Machine-learning estimates, not calculations

ML-predicted HSE06 gives interstitial Li next to interstitial Li in β-Ga2O3 [C2/m] a binding energy (isolated defects minus complex) for neutral pair from neutral constituents of -0.19 eV.

ML-r2SCAN gives Ti<sub>i</sub> diffusion in β-Si<sub>3</sub>N<sub>4</sub> [P6<sub>3</sub>/m] (q = +3) a migration barrier of 0.75 eV.

estimated r2SCAN predicts that Mo<sub>i</sub> diffusion in CdTe (q = +4) has a migration barrier of 1.35 eV.

ML-predicted HSE06 predicts that the complex formed by O-site F and O-site Br (F<sub>O</sub>–Br<sub>O</sub>) in monoclinic HfO<sub>2</sub> (remark: shallow levels aren't counted) has an E(0/+2) - E<sub>VBM</sub> of 4.91 eV.

ML-estimated r2SCAN gives As<sub>i</sub> diffusion in bixbyite In<sub>2</sub>O<sub>3</sub> [Ia-3] (q = -1) a migration barrier of 1.43 eV.

ML-HSE06 gives the complex formed by Si-site Y and Si-site Y (Y<sub>Si</sub>–Y<sub>Si</sub>) in alpha-quartz SiO<sub>2</sub> (remark: shallow levels aren't counted) an E(−1/0) - E<sub>VBM</sub> of 2.31 eV.

surrogate HSE06 predicts that the complex formed by Ge-site Li and Ge-site B (Li<sub>Ge</sub>–B<sub>Ge</sub>) in zinc-blende SiGe (ordered alloy phase) has a binding energy (isolated defects minus complex) for E<sub>F</sub> at the VBM of 0.5 eV.

ML-estimated HSE06 predicts that the complex formed by Li in an interstitial position and Sc-site K (Li<sub>i</sub>–K<sub>Sc</sub>) in bixbyite Sc<sub>2</sub>O<sub>3</sub> has a binding energy (isolated defects minus complex) for E<sub>F</sub> at the CBM of 0.3 eV.

surrogate HSE06 gives the complex formed by O-site F and Y-site Ag (F<sub>O</sub>–Ag<sub>Y</sub>) in cubic Y<sub>2</sub>O<sub>3</sub> [Ia-3] (remark: shallow levels aren't counted) an E(−1/0) - E<sub>VBM</sub> of 1.5 eV.

estimated HSE06 predicts that the complex formed by Si-site Te and Si-site S (Te<sub>Si</sub>–S<sub>Si</sub>) in 4H-SiC [P6<sub>3</sub>mc] has a binding energy (isolated defects minus complex) for S<sub>Si</sub><sup>+2</sup> + Te<sub>Si</sub><sup>+2</sup> -> (S<sub>Si</sub>-Te<sub>Si</sub>)<sup>+4</sup> of -1.91 eV.

ML-estimated HSE06 predicts that the complex formed by Cu in an interstitial position and O-site F (Cu<sub>i</sub>–F<sub>O</sub>) in sapphire (Al<sub>2</sub>O<sub>3</sub>) has a binding energy (isolated defects minus complex) for E<sub>F</sub> at midgap of -0.23 eV.

surrogate HSE06 predicts that As on Si's site next to interstitial Na in diamond cubic Si [Fd-3m] has a binding energy (isolated defects minus complex) for neutral pair from neutral constituents of 0.09 eV.